These calculated values have been blurred a little, so none is exact.

Approximate r2SCAN meta-GGA puts the E_seg (relative to bulk In0.5Al0.5P) for S_P at the In0.5Al0.5P/In0.5Ga0.5P(001) interface (areal density 0.78 × 10¹⁴ cm⁻²) at 0.01 eV.
Approximate HSE06 hybrid DFT predicts the E_seg (relative to bulk In0.5Al0.5P) for F as an interstitial at the interface of In0.5Al0.5P on In0.5Ga0.5P(001) (1.55×10¹⁴ per cm²) to be 0.02 eV.
The approximate HSE06 hybrid DFT data give the E_seg (relative to bulk Al0.5Ga0.5As) for the Zn-on-Al or Zn-on-Ga substitutional defect at the interface of Al0.5Ga0.5As on (001) GaAs (areal density 1.56 × 10¹⁴ cm⁻²) as -0.14 eV.
At the approximate r2SCAN meta-GGA level, the E(impurity at interface) − E(impurity in bulk Si) for sulfur substituted for germanium or silicon at the interface of Si0.75Ge0.25 grown on Si(001) (areal density 0.84 × 10¹⁴ cm⁻²) (remark: the alloy is an ordered stand-in) is about -0.04 eV.
Method: approximate r2SCAN meta-GGA; property: E_seg (relative to bulk AlAs); structure: the B-on-Al or B-on-Ga substitutional defect at the interface of AlAs on (001) GaAs (areal density 0.78 × 10¹⁴ cm⁻²); value: about -0.1 eV.
For As_N at the In0.25Ga0.75N/GaN(0001) interface (areal density 2.85 × 10¹⁴ cm⁻²), the E_seg (relative to bulk In0.25Ga0.75N) expected from approximate HSE06 hybrid DFT is about -0.14 eV.
With the approximate r2SCAN meta-GGA functional, the E_seg (relative to bulk Si0.75Ge0.25) for lead substituted for germanium or silicon at the interface of Si0.75Ge0.25 grown on Si(001) (areal density 1.69 × 10¹⁴ cm⁻²) (remark: the alloy is an ordered stand-in) works out to 0.0 eV.
Turning to Mg in place of Ge or Si at the interface of Si0.5Ge0.5 on Si(110) (1.19×10¹⁴ per cm²) (remark: another sort of site lies lower; the alloy is an ordered stand-in), the approximate r2SCAN meta-GGA E_seg (relative to bulk Si0.5Ge0.5) amounts to 0.0 eV.
The approximate r2SCAN meta-GGA data give the E(impurity at interface) − E(impurity in bulk Ge) for Li_i at the GaAs/Ge(001) heterointerface (areal density 1.55 × 10¹⁴ cm⁻²) as about -0.1 eV.
For Si in place of Al or Ga at the interface of AlN on GaN(0001) (0.71×10¹⁴ per cm²), the approximate r2SCAN meta-GGA E_seg (relative to bulk GaN) is about 0.3 eV.
For the Ge/Si(111) heterojunction with Li incorporated interstitially at the interface (areal density 1.95 × 10¹⁴ cm⁻²), we find the approximate r2SCAN meta-GGA E(impurity at interface) − E(impurity in bulk Si) to be about 0.1 eV.
In approximate r2SCAN meta-GGA, the E_seg (relative to bulk In0.5Ga0.5As) associated with O_As at the In0.5Al0.5As/In0.5Ga0.5As(001) interface (areal density 1.44 × 10¹⁴ cm⁻²) is -0.9 eV.
In this work, the E_seg (relative to bulk GaAs) for Cu_i at the In0.25Ga0.75As/GaAs(001) heterointerface (areal density 1.56 × 10¹⁴ cm⁻²) at the approximate r2SCAN meta-GGA level is -0.15 eV.
